Calculated results with some random noise added

Crystal	Space group	System	Functional	Remark	Result
LaAlO3	-	interstitial In atom, q = +3, rhombohedral	approximate HSE06	The lowest form distorts the whole of the smaller supercell, so paths through it had only the larger one's lighter search	diffusion barrier (in all three dimensions) 1.27 eV
TaC	-	Re(Ta) diffusing via V(Ta), rock-salt	approximate r2SCAN	The lowest form has the vacancy as far from the guest as the definition allows, so they may repel, and be kept together only by the definition	migration barrier (in all three dimensions) 5.13 eV
α-quartz SiO2	-	mobile interstitial Al with charge +1	approximate HSE06	-	kinetic barrier to long-range diffusion (along [0 0 1]) 1.21 eV
Si	Fd-3m	Ga on Si moving with a neighbouring V_Si carrying total charge 0, diamond-cubic, unpaired electrons: 1	approximate HSE06	-	migration barrier (in all three dimensions) 1.33 eV